However they are worded, all statements below give machine-learned estimates of the named method's results, not calculations or measurements. Some random noise has been added.

The interfacial work of separation (both surfaces relaxed, impurity retained by the one that binds it more strongly) obtained with surrogate r2SCAN+rVV10 for the interface between Ba(110) and bixbyite-type Sc2O3(110) containing Si at 1.38 monolayer coverage (remark: this method failed a lab check: a work of adhesion's change between two substrates) is 0.8 J/m².
With the surrogate r2SCAN functional, the relaxed work of separation for Cu(111) on rutile-type RuO2(100) with 2.7 Cl atoms per square nanometre between them (remark: not checked against measurements) works out to 0.7 J/m2.
Density functional theory with surrogate r2SCAN puts the interfacial work of separation (both surfaces relaxed, impurity retained by the one that binds it more strongly) for the CoAl(110)/MoB2(01-12) (rhombohedral MoB2 structure) boundary decorated with C at 3.1 atoms per nm² (remark: not checked against measurements) at 3.1 J/m2.
According to surrogate HSE06, the total vacancy-dopant binding energy for a vacancy with one As and one Mg on neighbouring lattice sites in silicon (remark: all defects neutral) equals 4.2 eV.
In surrogate HSE06, the association energy (energy released on pairing, with all species neutral) associated with interstitial Mo next to the Mo interstitial in silicon is 1.1 eV.
